Machine-learning estimates, not calculations

According to surrogate r2SCAN+rVV10, Ba(110) on ZrSiO4(101) (zircon structure) (remark: this method failed a lab check: a work of adhesion's change between two substrates) has a work of separation of 1.4 J/m².

At the surrogate r2SCAN+rVV10 level, Fm-3m Pd(111) on R-3m AgInO2(01-12) (remark: this method failed a lab check: work of separation) shows a work of separation of 1.7 J/m².

According to surrogate r2SCAN+rVV10, a TiB2(10-11) [P6/mmm]/Zr3Te(101) [I-4] junction has a work of separation of 2.9 J/m².

At the surrogate r2SCAN+rVV10 level, Fm-3m Co2MnGe(110) on Fm-3m Co2FeAl(110) shows a work of separation of 5.5 J/m².

At the surrogate r2SCAN+rVV10 level, Al3Sc(111) deposited on A-type sesquioxide-type La2O3(0001) (remark: this method failed a lab check: a work of adhesion's change between two substrates) shows a work of separation of 1.2 J/m².

According to surrogate r2SCAN+rVV10, a Co2MnAl(100) [Fm-3m]/NbB2(10-11) [P6/mmm] junction has a work of separation of 4 J/m².

At the surrogate r2SCAN+rVV10 level, a TiTc(111) [Pm-3m]/Cu2GeTe3(101) [Imm2] junction shows a work of separation of 3.7 J/m².

At the surrogate r2SCAN+rVV10 level, Pb(111) deposited on C-ended antiperovskite-type Ti3AlC(111) (remark: this method has passed no lab check, and failed one on pairs that react) shows a work of separation of 1.8 J/m².

According to surrogate r2SCAN+rVV10, a Nb(110) [Im-3m]/CaCl2(110) [Pnnm] junction (remark: this method failed a lab check: work of separation) has a work of separation of 0.7 J/m².

According to surrogate r2SCAN+rVV10, a KMgH3(110) [Pm-3m]/PrScO3(100) [Pnma] junction has a work of separation of 1.9 J/m².

According to surrogate r2SCAN+rVV10, a NdMg2(111) [Fd-3m]/KCl(100) [Fm-3m] junction (remark: this method failed a lab check: work of separation) has a work of separation of 0.4 J/m².

According to surrogate r2SCAN+rVV10, an YRh2(110) [Fd-3m]/CdP2(100) [Pna21] junction (remark: this method failed a lab check: work of separation) has a work of separation of 2.5 J/m².

According to surrogate r2SCAN+rVV10, an YPd3(100) [Pm-3m]/InGaSb2(001) [P-4m2] [zincblende (100)] junction (remark: this method failed a lab check: work of separation) has a work of separation of 2.3 J/m².

According to surrogate r2SCAN+rVV10, Pm-3m SrTl(111) on P63/mmc BN(0001) (remark: this method failed a lab check: work of separation) has a work of separation of 0.4 J/m².

At the surrogate r2SCAN+rVV10 level, a Hf(10-10) [P63/mmc]/TcP3(100) [Pnma] junction (remark: this method failed a lab check: work of separation) shows a work of separation of 5 J/m².

At the surrogate r2SCAN+rVV10 level, a CdTe(100) [F-43m]/BaCeO3(010) [Pnma] junction shows a work of separation of 0.9 J/m².